Calculated results with some random noise added

bixbyite In2O3 in Ia-3, F on O's site next to Hf on In's site by approximate HSE06 hybrid DFT => Eb ((F_O–Hf_In)⁺² formed from F_O⁺¹ + Hf_In⁺¹, isolated defects minus complex) -0.61 eV
2H-WSe2, N_Se–V_Se center by approximate HSE06 hybrid DFT (remark: N_Se–v_Se(-2) has its parts in two layers) => Eb ((N_Se–V_Se)⁻² formed from N_Se⁻¹ + V_Se⁻¹, isolated defects minus complex) -0.19 eV
GaN, B_Ga–Mn_Ga center by approximate HSE06 hybrid DFT => Eb ((B_Ga–Mn_Ga)⁻¹ formed from B_Ga⁰ + Mn_Ga⁻¹, isolated defects minus complex) 0.59 eV
2H-MoS2, W_Mo–V_S center by approximate HSE06 hybrid DFT => Eb ((W_Mo–V_S)⁻¹ formed from W_Mo⁰ + V_S⁻¹, isolated defects minus complex) -0.07 eV
monoclinic ZrO2 in P2_1/c, O_i–O_i center by approximate HSE06 hybrid DFT => Eb ((O_i–O_i)⁺¹ formed from O_i⁰ + O_i⁺¹, isolated defects minus complex) -0.44 eV
corundum (Al2O3), Mg_Al–V_O center by approximate HSE06 hybrid DFT => Eb ((Mg_Al–V_O)⁻¹ formed from Mg_Al⁻¹ + V_O⁰, isolated defects minus complex) 0.53 eV
Si, Se_Si–Sn_Si center by approximate HSE06 hybrid DFT => Eb ((Se_Si–Sn_Si)⁺¹ formed from Se_Si⁺¹ + Sn_Si⁰, isolated defects minus complex) 0.4 eV
monoclinic HfO2 in P2_1/c, C_O–S_O center by approximate HSE06 hybrid DFT (remark: C_O–S_O(+4) may not be converged; a level of C_O–S_O may be missing) => Eb ((C_O–S_O)⁺⁴ formed from C_O⁺⁴ + S_O⁰, isolated defects minus complex) 1.32 eV